Estimates for ideal, clean interfaces

cubic RbF(100) covered by pyrochlore La₂Sn₂O₇(100)
functional: ML-r2SCAN+rVV10
work of separation W_sep: 0.41 J/m^2

cubic HfRu(110) covered by tetragonal YSi₂(103)
functional: ML-r2SCAN+rVV10
work of separation W_sep: 3.13 J/m^2

rhombohedral perovskite LaCuO₃(011̄2) covered by cubic LaRh₂(100)
functional: ML-r2SCAN+rVV10
work of separation W_sep: 4.62 J/m^2

tetragonal InPS₄(100) covered by hexagonal WC(101̄0)
functional: ML-r2SCAN+rVV10
remark: this method failed a lab check: work of separation
work of separation W_sep: 1.17 J/m^2

cubic MgAl₂O₄(111) covered by rhombohedral Bi₂Te₂Se(0001)
functional: ML-r2SCAN+rVV10
work of separation W_sep: 0.94 J/m^2

hexagonal ScB₂(112̄0) covered by face-centered cubic Ni(100)
functional: ML-r2SCAN+rVV10
work of separation W_sep: 4.22 J/m^2

cubic Ar(111) covered by cubic ZnS(100)
functional: ML-r2SCAN+rVV10
work of separation W_sep: 0.13 J/m^2

tetragonal Ni₂B(101) covered by cubic LuPd(110)
functional: ML-r2SCAN+rVV10
work of separation W_sep: 3.95 J/m^2

cubic ZnSe₂(100) covered by tetragonal MgF₂(110)
functional: ML-r2SCAN+rVV10
work of separation W_sep: 0.44 J/m^2

cubic CaTe(100) covered by cubic Mg₂Ge(111)
functional: ML-r2SCAN+rVV10
work of separation W_sep: 0.46 J/m^2

Fm-3m ThGe(100) on I-42d CdSnP2(100)
functional: ML-r2SCAN+rVV10
remark: this method failed a lab check: work of separation
work of separation W_sep: 1.38 J/m^2

orthorhombic ZrSi(001) covered by B35 CoSn(0001)
functional: ML-r2SCAN+rVV10
work of separation W_sep: 3.56 J/m^2

cubic Laves phase LuIr₂(111) covered by trigonal Ni₂In₃(0001)
functional: ML-r2SCAN+rVV10
work of separation W_sep: 2.84 J/m^2

face-centered cubic Ag(100) covered by orthorhombic Pt₃Ge₂(100)
functional: ML-r2SCAN+rVV10
work of separation W_sep: 2.41 J/m^2

cubic VFeSb(110) covered by cubic CdTe(110)
functional: ML-r2SCAN+rVV10
work of separation W_sep: 1.28 J/m^2

tetragonal TiAl₃(112) covered by monoclinic MoO₂(101̄)
functional: ML-r2SCAN+rVV10
work of separation W_sep: 2.69 J/m^2